Surrogate-model predictions

We ran ML-predicted r²SCAN+rVV10 on B (10-11)/cubic GeTe (111) and found that its ideal work of separation (W_sep) is 1.9 J m-2.
When SiGe (110)/Ba2NF (10-14) is calculated with ML-predicted r²SCAN+rVV10, the ideal work of separation (W_sep) is 1.4 J m-2.
When LiPd (10-11)/BeSiN2 (010) is calculated with ML-predicted r²SCAN+rVV10 (remark: this method failed a lab check: work of separation), the ideal work of separation (W_sep) is 2 J m-2.
We ran ML-predicted r²SCAN+rVV10 on LaRu2 (100)/TiO2 (112) (I41/amd) (remark: this method failed a lab check: work of separation) and found that its ideal work of separation (W_sep) is 2 J m-2.